These calculated values have been blurred a little, so none is exact

- theta-Al2O3 in C2/m, substitutional silicon on the aluminum sublattice next to silicon on the aluminum site: approximate HSE06 depth of the +2/0 level below the CBM 1.53 eV
- monoclinic HfO2, Lu substituting for Hf next to Lu at a site normally held by Hf: approximate HSE06 (remark: the host may rearrange around Lu_Hf–Lu_Hf(+1); a lower state of Lu_Hf–Lu_Hf(+1) may be missing; the host may rearrange around Lu_Hf–Lu_Hf(0)) distance of the +1/0 level below the conduction band 5.59 eV
- β-Ga2O3, nearest-neighbor pair of substitutional tin on the gallium sublattice and iron on the gallium site: approximate HSE06 binding energy (positive if they attract) (Fe_Ga(0) + Sn_Ga(+1) → Fe_Ga–Sn_Ga(+1)) 0.36 eV
- α-quartz SiO2, P on Si's site next to interstitial F: approximate HSE06 (remark: P_Si–F_i(0) is lower with its parts further apart; F_i can rearrange into a lower defect) binding energy of the 0 complex 0.8 eV